Values estimated by a neural network for known or invented materials (not simulated directly):

ML-r²SCAN+rVV10 run on Ti3Ag9Sn5Se8S12 in P312 finished: bulk modulus = 50.5 GPa
ML-r²SCAN+rVV10 run on Zr3Sb4Te3Se5 in P4/nmm finished: bulk modulus = 51.2 GPa
ML-r²SCAN run on Sr3Ca2MgGa3 in F-43m finished: bulk modulus = 29.1 GPa
ML-r²SCAN run on Sc2SnO in P6_3/mmc finished: bulk modulus = 107 GPa
ML-r²SCAN run on Sr3Ga2Ge2 in Immm finished: bulk modulus = 45.5 GPa
ML-GGA-PBEsol run on Ta2CuAl3 in P6_3/mmc finished: bulk modulus = 176 GPa
ML-r²SCAN run on AgAl3Se5 in P1 finished: bulk modulus = 37.8 GPa
ML-r²SCAN+rVV10 run on Y2Si in P-3m1 finished: bulk modulus = 58 GPa